According to ML-r2SCAN with HSE06 band edges, an aluminum atom occupying a sulfur lattice site (AlS) in PtS (P42/m, no. 84) (in the growth that favours it most) (remark: further charges may be stable) has an E_form (EF at midgap) of 2.2 eV.
At the ML-r2SCAN on a learned potential's paths level, scandium vacancy (Vac_Sc) diffusion in Sc (Im-3m, no. 229) (path: the easiest) shows an Em of 0.4 eV.
According to ML-HSE06 with spin–orbit coupling, the interface of GaSb with InSb0.5As0.5 on a (001) InAs substrate (remark: this method failed a lab check) has a valence-band offset (GaSb minus InAs0.5Sb0.5) of 0.1 eV.
At the ML-r2SCAN and r2SCAN+rVV10 level, ThGeS4 (C2/m, no. 12) shows an optical dielectric constant of 5.6.
At the ML-r2SCAN level, ScP/3C-SiC(110) shows a specific interfacial energy of 2.6 J m⁻².
According to ML-r2SCAN+rVV10 with HSE06 band edges, Cu(100)/ML Bi2Se3 (remark: this method failed a lab check) has an n-type Schottky barrier of -0.8 eV.
At the ML-r2SCAN+rVV10 level, Rb3UGe4Se11 (P21/m, no. 11) shows an E_form of -0.8 eV atom⁻¹.
At the ML-DD-RSH-CAM level, a fluorine vacancy defect (VF) in C18H18FNO (P-1, no. 2) (remark: further charges may be stable) shows a (+1/0) CTL above the VBM of 1.8 eV.
At the ML-HSE06 level, an indium atom occupying a cadmium lattice site (InCd) in Cu2CdSiSe2S2 (C2, no. 5) (remark: further charges may be stable) shows a (+1/0) CTL above the VBM of 1.6 eV.
According to ML-r2SCAN, Ta3WMo2 (P4/mmm) has a shear modulus μ of 76 GPa.
According to ML-r2SCAN, La3LuO6(1 1 1) (P21/c, no. 14) has a surface energy σ of 1.0 J m⁻².
At the ML-r2SCAN with HSE06 band edges level, a sodium atom occupying a calcium lattice site (NaCa) in CaSc2O4 (C2/m, no. 12) (in the growth that favours it most) (remark: further charges may be stable) shows an E_form (EF at midgap) of -0.2 eV.
At the ML-r2SCAN+rVV10 level, a cubic RbF(100)/orthorhombic Sr2Sn(001) junction (remark: this method failed a lab check) shows an interfacial work of separation of 0.5 J m⁻².
According to ML-r2SCAN+rVV10, the (21-30) surface of PtMg (P63/mmc) has a work function φ of 4.1 eV.
According to ML-r2SCAN, the (310) surface of CaMgZnIn (F-43m) has a surface energy σ of 0.7 J m⁻².
At the ML-r2SCAN+U level, W(NO3)2 (Pa-3, no. 205) shows a shear modulus μ of 12 GPa.